A fitted model's guesses for possibly hypothetical materials:

[ML-r2SCAN+rVV10 with HSE06 band edges] RuAl(110)/Nd2O2Se(0001) interface (remark: this method failed a lab check; 4f levels left out): electron Schottky barrier = 1.37 eV
[ML-r2SCAN+rVV10 with HSE06 band edges] HfN(100)/BaZrO3(110) interface (remark: this method failed a lab check): electron Schottky barrier = 0.19 eV
[ML-r2SCAN+rVV10 with HSE06 band edges] VRh3(111)/Si3Ge(110) [diamond structure (100)] interface (remark: this method failed a lab check): electron Schottky barrier = 0.46 eV
[ML-r2SCAN+rVV10 with HSE06 band edges] Mo2C(101)/PbZrO3(011) interface (remark: this method failed a lab check): electron Schottky barrier = 1.10 eV
[ML-r2SCAN+rVV10 with HSE06 band edges] HfH2(112)/hexagonal CuI(10-10) interface (remark: this method failed a lab check): electron Schottky barrier = 1.21 eV
[ML-r2SCAN+rVV10 with HSE06 band edges] MnPd(001)/CaSe(100) interface (remark: this method failed a lab check): electron Schottky barrier = 0.84 eV
[ML-r2SCAN+rVV10 with HSE06 band edges] TiAlN2(001) [rock salt (100)]/ZnSe(110) interface (remark: this method failed a lab check): electron Schottky barrier = 0.40 eV
[ML-r2SCAN+rVV10 with HSE06 band edges] Ti2GaC(0001)/cubic ZnS(111)A interface (remark: this method failed a lab check): electron Schottky barrier = 1.02 eV
[ML-r2SCAN+rVV10 with HSE06 band edges] Pt(111)/ScAlO3(001) interface (remark: this method failed a lab check): electron Schottky barrier = 3.51 eV
[ML-r2SCAN+rVV10 with HSE06 band edges] Pb(100)/ScAl3N4(010) [wurtzite (11-20)] interface (remark: this method failed a lab check): electron Schottky barrier = 2.33 eV
[ML-r2SCAN+rVV10 with HSE06 band edges] LuS(100)/Cu2CdSnTe4(001) interface (remark: this method failed a lab check): electron Schottky barrier = 0.17 eV
[ML-r2SCAN+rVV10 with HSE06 band edges] Fm-3m NiSi2(110) on Pnma P2O3(100) (remark: this method failed a lab check): electron Schottky barrier = 1.87 eV
[ML-r2SCAN+rVV10 with HSE06 band edges] Ni2Ge(001)/MgGeN2(010) interface (remark: this method failed a lab check): electron Schottky barrier = 1.91 eV
[ML-r2SCAN+rVV10 with HSE06 band edges] NiMnSb(110)/CaZrO3(100) interface (remark: this method failed a lab check): electron Schottky barrier = 1.77 eV
[ML-r2SCAN+rVV10 with HSE06 band edges] hexagonal YSi2(10-10)/AlAs(110) interface (remark: this method failed a lab check): electron Schottky barrier = 0.84 eV
[ML-r2SCAN+rVV10 with HSE06 band edges] Cu(111)/LiZnN(110) interface (remark: this method failed a lab check): electron Schottky barrier = 0.64 eV
[ML-r2SCAN+rVV10 with HSE06 band edges] Re(0001)/Tb2S2Se(0001) [P-3m1] interface (remark: this method failed a lab check; 4f levels left out): electron Schottky barrier = 0.30 eV
[ML-r2SCAN+rVV10 with HSE06 band edges] P63/mmc AuSn(10-10) on Imma Zn2SnO4(101) [spinel (111)] (remark: this method failed a lab check): electron Schottky barrier = 0.10 eV
[ML-r2SCAN+rVV10 with HSE06 band edges] TaO2(110)/HfS3(001) interface (remark: this method failed a lab check): electron Schottky barrier = 0.27 eV
[ML-r2SCAN+rVV10 with HSE06 band edges] Im-3m W(111) on P63mc GaN(11-20) (remark: this method failed a lab check): electron Schottky barrier = 0.97 eV
[ML-r2SCAN+rVV10 with HSE06 band edges] YSb(100)/K2S3(010) interface (remark: this method failed a lab check): electron Schottky barrier = 0.60 eV
[ML-r2SCAN+rVV10 with HSE06 band edges] V(110)/cubic CuI(111)A interface (remark: this method failed a lab check): electron Schottky barrier = 1.28 eV
[ML-r2SCAN+rVV10 with HSE06 band edges] hexagonal NbN(10-10)/PrOI(001) interface (remark: this method failed a lab check; 4f levels left out): electron Schottky barrier = 3.09 eV
[ML-r2SCAN+rVV10 with HSE06 band edges] TaSi2(10-10)/tetragonal CdAs2O6(100) interface (remark: this method failed a lab check): electron Schottky barrier = -0.54 eV
[ML-r2SCAN+rVV10 with HSE06 band edges] V2AlC(0001)/trigonal Si3N4(10-10) interface (remark: this method failed a lab check): electron Schottky barrier = 3.65 eV
[ML-r2SCAN+rVV10 with HSE06 band edges] ZrTe3(10-1)/4H SiC(11-20) interface (remark: this method failed a lab check): electron Schottky barrier = 1.62 eV
[ML-r2SCAN+rVV10 with HSE06 band edges] R-3m Sb(0001) on Cmc21 Zn2PN3(100) (remark: this method failed a lab check): electron Schottky barrier = 2.74 eV
[ML-r2SCAN+rVV10 with HSE06 band edges] PdCu3(110)/CaF2(111) interface (remark: this method failed a lab check): electron Schottky barrier = 3.49 eV
[ML-r2SCAN+rVV10 with HSE06 band edges] LaZn(110)/Na2Se(111) interface (remark: this method failed a lab check): electron Schottky barrier = 0.12 eV
[ML-r2SCAN+rVV10 with HSE06 band edges] RhSi(100)/CaF2(111) interface (remark: this method failed a lab check): electron Schottky barrier = 3.35 eV
[ML-r2SCAN+rVV10 with HSE06 band edges] HfB2(10-11)/Se(10-10) interface (remark: this method failed a lab check): electron Schottky barrier = 1.10 eV
[ML-r2SCAN+rVV10 with HSE06 band edges] Ti3SiC2(0001)/AlGaN2(010) [wurtzite (10-10)] interface, fit 3 (remark: this method failed a lab check): electron Schottky barrier = 1.62 eV